ML estimates for materials that may not exist (not calculations).

ML-DFT (r2SCAN) run on Nd₂₄MoB₇N₃₂ (P1) finished: modulus of elasticity in shear = 69 GPa
ML-DFT (r2SCAN) run on Ba₃ZnTiWO₉ (P3m1) (remark: without LO-TO splitting) finished: highest optical phonon frequency at Γ = 818 cm^-1
ML-r²SCAN+rVV10 run on Cu₃Au (111) coating on ZrSiO₄ (101) (zircon structure) (remark: this method failed a lab check) finished: interfacial cleavage energy = 1.03 J m⁻²
ML-DD-RSH-CAM run on Hf2ZrSn3F18 (P-1), Sb on Sn's site (remark: further charges may be stable) finished: (+/0) defect level above the top of the valence band = 4.73 eV
ML-DFT (r2SCAN) run on AgCu (Cmcm), (011) slab finished: WF = 4.42 eV
ML-r²SCAN+rVV10 run on Mn₂SbTe₂ homobilayer (remark: this method failed a lab check) finished: reversible work of separation per unit interface area = 0.441 J m⁻²
an ML model of a learned potential run on Si–La–Ti–O–N glass (29.1 at.% Si, 4.9 at.% La, 1.1 at.% Ti, 59.8 at.% O and 5.2 at.% N) finished: specific mass = 2.88 g cm⁻³
ML-r²SCAN and HSE06 run on BaRhUO₆ (P312) finished: εs = 14.6
ML-r²SCAN+rVV10 run on MgZn₂OSe₂ (Cmc2₁), (110) slab finished: VBM depth below vacuum = 6.30 eV
ML-r²SCAN+rVV10 with HSE06 band edges run on Pm-3m CoAl(110) on Fd-3m Mg2GeO4(110) (remark: this method failed a lab check) finished: Schottky barrier Φn = 1.51 eV
ML-r²SCAN+rVV10 run on Zn₄(AlH₄)(AlO₃)₂F (Pmn2₁) (remark: without LO-TO splitting) finished: highest optical phonon frequency at Γ = 2349 cm^-1
ML-HSE06 + SOC run on Si0.21875Ge0.71875Sn0.0625/Ge on Si(001) (remark: this method failed a lab check) finished: band offset VBM(Si₀.₂₁₈₇₅Ge₀.₇₁₈₇₅Sn₀.₀₆₂₅) − VBM(Ge) = -0.09 eV
ML-DFT (r2SCAN) run on MoHfSb2 (R-3m), neutral Sb vacancy, Sb-rich finished: defect formation enthalpy ΔHf = 2.49 eV
ML-r²SCAN+rVV10 with HSE06 band edges run on cubic SrF₂ (111)/monoclinic PbTi₃O₇ (100) heterojunction finished: band offset VBM(SrF₂) − VBM(PbTi₃O₇) = -3.64 eV
ML-DFT (r2SCAN) run on Si₂Ge₃PPt₆ (C2) finished: bulk modulus = 159 GPa
ML-r²SCAN+rVV10 run on Ta–Bi–Ti–O glass (18.2 at.% Ta, 9.2 at.% Bi, 4.5 at.% Ti and 68.2 at.% O) (remark: a learned potential made the glass) finished: gravimetric density = 7.66 g cm⁻³
ML-DFT (r2SCAN) run on Lu₃Tl (P6₃/mmc) finished: bulk modulus = 57 GPa
ML-DFT (r2SCAN) run on Hf2SiN4 (Pnma), neutral N vacancy, N-rich finished: defect formation enthalpy ΔHf = 3.94 eV
ML-DFT (r2SCAN) run on Mo5Zn6 (Cmcm), (111) surface finished: WF = 4.33 eV
ML-DFT (r2SCAN) run on Fe₇Al₂ (R-3), (11-20) slab finished: surface energy per unit area = 2.32 J m⁻²
ML-r²SCAN+rVV10 with HSE06 band edges run on Cd (0001) coating on V₂O₅ (001) (shcherbinaite structure) finished: Schottky barrier Φn = 0.54 eV
ML-DFT (r2SCAN) run on Ca₂Mn₂Au (Immm) finished: bulk modulus = 48.9 GPa
ML-HSE06 + SOC run on Al0.375Ga0.625P/In0.1875Al0.8125P on GaP0.875Sb0.125(001) (remark: this method failed a lab check) finished: band offset VBM(Al₀.₃₇₅Ga₀.₆₂₅P) − VBM(In₀.₁₈₇₅Al₀.₈₁₂₅P) = 0.29 eV
ML-DFT (r2SCAN) run on AgP₃F₉ (P4₂22) (remark: without LO-TO splitting) finished: highest optical phonon frequency at Γ = 842 cm^-1
ML-DFT (r2SCAN) run on Sc2Ta3Zn4 (Pnma), (111) surface finished: WF = 3.79 eV
ML-r²SCAN with HSE06 band edges run on TiIr in contact with 4H-SiC (0001) (remark: this method failed a lab check) finished: Schottky barrier Φn = 1.22 eV
ML-HSE06 + SOC run on interface of GaSb₀.₁₈₇₅As₀.₈₁₂₅ with AlAs on a (001) In₀.₃₇₅Ga₀.₆₂₅As substrate (remark: this method failed a lab check) finished: band offset CBM(AlAs) − CBM(GaAs₀.₈₁₂₅Sb₀.₁₈₇₅) = 0.27 eV
ML-r²SCAN+rVV10 with HSE06 band edges run on hexagonal Mg (0001) on top of monoclinic MgGeO₃ (110) (remark: this method failed a lab check) finished: Schottky barrier Φn = 0.19 eV
ML-r²SCAN+rVV10 with HSE06 band edges run on H-phase Ti₂AlN (0001) on top of tetragonal MgF₂ (100) (remark: this method failed a lab check) finished: Schottky barrier Φn = 2.33 eV
ML-r²SCAN+rVV10 run on Zn (0001) coating on In₂O₃ (0001) (corundum structure) (remark: this method failed a lab check) finished: interfacial cleavage energy = 1.13 J m⁻²
ML-r²SCAN+rVV10 with HSE06 band edges run on Y(0001) on GaN(11−20) (wurtzite structure) finished: Schottky barrier Φn = 0.99 eV
ML-r²SCAN+rVV10 run on VSe₄Br (C2/c) finished: conduction-band effective mass = 1.45 m₀